Please note that all values here are machine-learned estimates of the indicated method's results, not actual calculations or measurements. Some random noise has been added.

When the vacancy–Cu complex (VO–CuSi) in HfO4Si (I41/amd, #141) is treated with ML-predicted HSE, the binding energy (positive if they attract) (between neutral defects) is 6.5 eV.
Next is a Pt interstitial defect complexed with a Mn interstitial defect (Pt_i–Mn_i) in InGaZnO4 (No. 10, ordered alloy structure), where ML-predicted HSE puts the binding energy E_b for neutral pair from neutral constituents (> 0 is attractive) at 1.03 eV.
For a complex of germanium-site boron and germanium-site calcium in zinc-blende Si₀.₅Ge₀.₅ (long-range-ordered alloy), ML-predicted HSE gives the binding energy (positive if they attract) (between neutral defects) as 0.71 eV.
With exchange and correlation described by ML-predicted HSE, the pairing energy (neutral defects, positive means attraction) for lanthanum incorporated on the germanium sublattice adjacent to ruthenium incorporated on the germanium sublattice (LaGe–RuGe) in zinc-blende SiGe (F-43m, no. 216, an ordered alloy) is about 1.5 eV.
Q: What is the ML-predicted r²SCAN interfacial dopant segregation energy for the LaSi/SiGe(001) heterointerface hosting one Sb atom in place of a host Si atom (remark: an idealized interface)? A: about -1.4 eV.
Based on ML-predicted r²SCAN, the work of separation (relaxed separated slabs minus the joined interface, per unit area, with the impurity on its preferred side) for a layer of W(110) on a substrate of N-terminated TaN(10-12) (tungsten carbide structure) with Mn at 11.7 atoms per nm² sandwiched between them (remark: not checked against measurements) is estimated at 3.74 J/m^2.
For the complex binding energy for neutral pair from neutral constituents (> 0 is attractive) of As_Cd–O_i in zinc-blende CdTe, ML-predicted HSE yields 2.07 eV.
Applied to the complex formed by a substitutional Cd atom and interstitial vanadium in diamond cubic silicon, ML-predicted HSE gives the binding energy E_b for neutral defects (energy cost of separating the pair) as 2.10 eV.
Applied to the bromine-ruthenium pair (Br$_\text{Ge}$–Ru$_\text{Ge}$) in zinc-blende SiGe (an ordered alloy), ML-predicted HSE gives the E$_{b}$ for neutral defects (energy released on pairing) as 1.7 eV.
Method: ML-predicted HSE; property: E_b for neutral defects (positive if bound); structure: As substituting for O neighboring a Pd interstitial defect in monoclinic hafnium oxide; value: 3.97 eV.
For an interstitial S atom adjacent to a substitutional Y impurity in Si, ML-predicted HSE gives the binding energy (positive if they attract) (between neutral defects) as about 2.1 eV.
The table lists the ML-predicted HSE interstitial binding energy (relative to the existing neutral cluster and a distant neutral interstitial, positive if bound) for one Mo atom in an interstitial position held at a vacancy whose nearest neighbours include one Al in diamond-cubic Ge (Fd-3m) as 2.73 eV.
In this work, the relaxed adhesion energy (work per area to split the interface, minimized over which surface keeps the impurity) for Cu(111) in contact with Ta-terminated TaN(0001) (tungsten carbide structure) across an interface containing C at 3/4 monolayer coverage (remark: not checked against measurements) at the ML-predicted r²SCAN level is about 3.0 J/m^2.
The ML-predicted HSE data give the complex binding energy (positive if bound) for neutral pair from neutral constituents for Y substituting for In neighboring interstitial F in InP as 1.3 eV.
